{"compound": "trigonal AlO21Sc14Zr", "space_group": "P3", "method": "ML-r2SCAN+rVV10", "modulus of rigidity [GPa]": 88}